All results below come from a machine-learned surrogate that estimates what the named method would give; none is a calculation or measurement. Some random noise has been added.

For the E<sub>b</sub> (neutral defects, energy released on pairing) of interstitial Ag next to interstitial O in theta-Al2O3 (C2/m), ML-predicted HSE yields about 2.8 eV.
The segregation energy (negative when the best interface site is more stable than a site inside the semiconductor) for Ga at a site normally held by Ge sitting between the Ta (bcc) film and the Ge(111) surface (remark: an idealized interface), according to ML-predicted r²SCAN, is about -0.19 eV.
Property: binding energy (positive if they attract) (between neutral defects); system: an Y_Si-Mg_Si pair in Si-I; ML-predicted HSE value: 2.4 eV.
At the ML-predicted r²SCAN level, the work of separation for Ir(001)/rutile-type IrO2(101) with S impurities at 1.2e15 cm⁻² between film and substrate (remark: not checked against measurements) is 0.3 J/m^2.
Within the ML-predicted HSE approximation, the pairing energy (positive if bound) for neutral defects for the As_Ge–Li_Ge center in α-Ge takes the value 1.8 eV.
With exchange and correlation described by ML-predicted HSE, the interstitial detachment energy (cost of moving the added interstitial far from the cluster, all species neutral) for the Hf interstitial attached to the vacancy-centred Se3V cluster in Ge is about 2.1 eV.
When S at an interstitial site at the buried interface of V3Pd-covered Si(110) (remark: an idealized interface) is treated with ML-predicted r²SCAN, the minimum segregation energy (interface minus semiconductor interior, at the most favourable site) is about -2.2 eV.
We consider Be(0001) bonded to Nb-terminated aluminium diboride-type NbB2(0001) with an amount of Ti equivalent to 1/2 ML in between (remark: not checked against measurements), for which the ML-predicted r²SCAN separation energy per unit area (after relaxation, impurity kept on the side that minimizes the energy) is 3.2 J/m^2.
Evaluating the binding energy (positive if they attract) (between neutral defects) for a Hf$_{Ge}$-S$_{i}$ pair in zinc blende SiGe (#216, ordered mixed crystal) with ML-predicted HSE gives 2.3 eV.
System: a bismuth dopant on a zinc site adjacent to interstitial molybdenum (Bi_Zn–Mo_i) in wurtzite zinc(II) oxide; functional: ML-predicted HSE; pairing energy (neutral defects, energy cost of separating the pair): 0.9 eV.
In the case of a missing O atom next to a Bi-for-Al substitution in alpha-Al2O3 (#167), the association energy for neutral defects (> 0 is attractive) from ML-predicted HSE is 3.35 eV.
Estimated binding energy (positive if they attract) (between neutral defects) for an interstitial nickel atom complexed with an interstitial tantalum atom (Ni_i–Ta_i) in diamond-cubic Ge (ML-predicted HSE): 0.84 eV.
The predicted best-site segregation energy (interface minus semiconductor interior) for interstitial Ta at the Si(110) face beneath a layer of W (bcc) (remark: an idealized interface), using ML-predicted r²SCAN, is about -1.8 eV.
For reference, the ML-predicted HSE interstitial detachment energy (cost of moving the added interstitial far from the cluster, all species neutral) for a single W interstitial held at a vacancy with three Te on neighbouring lattice sites in α-Ge is 1.5 eV.
The ML-predicted r²SCAN functional places the bulk-to-interface transfer energy (dopant energy at the best interface site minus that in the semiconductor) for the Ta_i defect sitting between the amorphous TiO2 film and the Si(100) surface (remark: an idealized interface; a learned potential made the glass) at -0.7 eV.
When a vacancy with one Bi and two In on neighbouring lattice sites in Si (remark: all defects neutral) is treated with ML-predicted HSE, the total cluster binding energy is about 5.3 eV.
When Pb(001) deposited over an amount of H equivalent to 1.67 ML on calcium hexaboride-type LaB6(111) (remark: this method has passed no lab check, and failed one on pairs that react) is treated with ML-predicted r2SCAN+rVV10, the relaxed separation work (lower of the values for leaving the impurity on the film or on the substrate) is 0.3 J/m^2.
Density functional theory with ML-predicted HSE puts the Eb (energy released on pairing) for neutral pair from neutral constituents for the complex formed by Hf on the Ce site and interstitial F in ceria (CeO₂) at 2.7 eV.
